Surrogate-model predictions (not simulated directly):

formula & theory & electron-phonon resistivity at 300 K [μΩ-cm] \\
\hline
L12 TmAl$_{3}$ & ML-DFT (r2SCAN) & 8.0 \\